At the ML-r²SCAN level, a pair of Ca_Sn and Sn_Ca antisite defects in CaMgV4SnS10 [P-1] (charge: 0) shows a formation energy of a pair of neighbouring anti-site defects of 0.29 eV.
According to ML-r²SCAN, a pair of Pb_Au and Au_Pb antisite defects in PbAu2O5 [C2/c] (charge: 0) has a formation energy of a pair of neighbouring anti-site defects of 1.38 eV.
At the ML-r²SCAN level, a pair of K_Se and Se_K antisite defects in K2PbUSe4 [P2/m] (charge: 0) shows a formation energy of a pair of neighbouring anti-site defects of 3.76 eV.
According to ML-r²SCAN, Cu and In on each other's sites in In3Cu [Pm-3n] (charge: 0) has a formation energy of a pair of neighbouring anti-site defects of 0.88 eV.
At the ML-r2SCAN+U level, Mo and Zn on each other's sites in ZnMo2O4 [Fd-3m] (charge: 0) shows a formation energy of a pair of neighbouring anti-site defects of 2.19 eV.
According to ML-r²SCAN, Cu and Mg on each other's sites in Ba2MgCuP2 [P-6m2] (charge: 0) has a formation energy of a pair of neighbouring anti-site defects of 0.25 eV.
According to ML-r2SCAN+rVV10, a pair of Al_Ge and Ge_Al antisite defects in Mg3Al2Ge3As8 [I-43m] (charge: 0) has a formation energy of a pair of neighbouring anti-site defects of 0.19 eV.
At the ML-r²SCAN level, B and Pt on each other's sites in Pt2B [Pnma] (charge: 0) shows a formation energy of a pair of neighbouring anti-site defects of 3.80 eV.
According to ML-r²SCAN, H and C on each other's sites in C14H20O3S [C2] (charge: 0) has a formation energy of a pair of neighbouring anti-site defects of 0.58 eV.
At the ML-r2SCAN+rVV10 level, a pair of Ba_Ce and Ce_Ba antisite defects in Ba3CeMnS6 [R-3c] (charge: 0) shows a formation energy of a pair of neighbouring anti-site defects of 2.03 eV.
According to ML-r²SCAN, a pair of Ca_Ti and Ti_Ca antisite defects in CaTi4AlO9 [Cmcm] (charge: 0) has a formation energy of a pair of neighbouring anti-site defects of 2.18 eV.
At the ML-r²SCAN level, Hg and Sn on each other's sites in EuHgSn [P63mc] (charge: 0) shows a formation energy of a pair of neighbouring anti-site defects of 0.53 eV.
At the ML-r²SCAN level, a pair of Se_O and O_Se antisite defects in CaPd2O2(SeO4) [Pnma] (charge: 0) shows a formation energy of a pair of neighbouring anti-site defects of 4.33 eV.
At the ML-r2SCAN+rVV10 level, a pair of Ag_Zn and Zn_Ag antisite defects in AgZn2GaTe4 [I-42m] (charge: 0) shows a formation energy of a pair of neighbouring anti-site defects of 0.20 eV.
According to ML-r²SCAN, a pair of Br_Ag and Ag_Br antisite defects in Li2AgBr3 [P-1] (charge: 0) has a formation energy of a pair of neighbouring anti-site defects of 2.55 eV.
According to ML-r2SCAN+rVV10, a pair of Fr_Pt and Pt_Fr antisite defects in Fr2PtSO [C2221] (charge: 0) has a formation energy of a pair of neighbouring anti-site defects of 3.53 eV.
At the ML-r²SCAN level, a pair of P_Hf and Hf_P antisite defects in Hf5Pd9P7 [Amm2] (charge: 0) shows a formation energy of a pair of neighbouring anti-site defects of 3.01 eV.
According to ML-r²SCAN, a pair of As_P and P_As antisite defects in Ca2Si2As3P [C2] (charge: 0) has a formation energy of a pair of neighbouring anti-site defects of 0.28 eV.
According to ML-r²SCAN, In and Ni on each other's sites in Mg7Ni2In2 [Immm] (charge: 0) has a formation energy of a pair of neighbouring anti-site defects of 0.95 eV.
At the ML-r²SCAN level, a pair of Y_Li and Li_Y antisite defects in SrLi8YGe4 [P42/mnm] (charge: 0) shows a formation energy of a pair of neighbouring anti-site defects of 1.34 eV.
According to ML-r²SCAN, a pair of Ni_Ta and Ta_Ni antisite defects in TaNi3 [P63/mmc] (charge: 0) has a formation energy of a pair of neighbouring anti-site defects of 2.81 eV.
According to ML-r²SCAN, a pair of Zn_In and In_Zn antisite defects in Ti5ZnIn4 [C2221] (charge: 0) has a formation energy of a pair of neighbouring anti-site defects of 0.19 eV.
At the ML-r²SCAN level, a pair of Mo_Al and Al_Mo antisite defects in ScAl16SiMo4 [C2/m] (charge: 0) shows a formation energy of a pair of neighbouring anti-site defects of 2.11 eV.
At the ML-r²SCAN level, a pair of Si_Ni and Ni_Si antisite defects in Hf3Ni2Zn2Si4 [Immm] (charge: 0) shows a formation energy of a pair of neighbouring anti-site defects of 1.68 eV.
At the ML-r²SCAN level, a pair of B_Sn and Sn_B antisite defects in Sc2ZrSnB [P4/mmm] (charge: 0) shows a formation energy of a pair of neighbouring anti-site defects of 3.64 eV.
At the ML-r²SCAN level, a pair of Sn_Zr and Zr_Sn antisite defects in Zr2Sn [P-62m] (charge: 0) shows a formation energy of a pair of neighbouring anti-site defects of 2.84 eV.
According to ML-r²SCAN, a pair of Ga_Te and Te_Ga antisite defects in La7Ga2Te2 [Imm2] (charge: 0) has a formation energy of a pair of neighbouring anti-site defects of 0.54 eV.
According to ML-r²SCAN, a pair of Sb_Bi and Bi_Sb antisite defects in In4Bi3Sb [P-43m] (charge: 0) has a formation energy of a pair of neighbouring anti-site defects of -0.14 eV.
According to ML-r²SCAN, a pair of Rb_I and I_Rb antisite defects in Rb3OI [Pm-3m] (charge: 0) has a formation energy of a pair of neighbouring anti-site defects of 2.43 eV.
According to ML-r2SCAN+rVV10, Ge and Si on each other's sites in GeSiSe3 [P-31m] (charge: 0) has a formation energy of a pair of neighbouring anti-site defects of 0.48 eV.
At the ML-r²SCAN level, a pair of Zn_Cr and Cr_Zn antisite defects in Cr2ZnC [P63/mmc] (charge: 0) shows a formation energy of a pair of neighbouring anti-site defects of 2.07 eV.
At the ML-r²SCAN level, a pair of Co_U and U_Co antisite defects in CoUPo3 [Pnma] (charge: 0) shows a formation energy of a pair of neighbouring anti-site defects of 2.47 eV.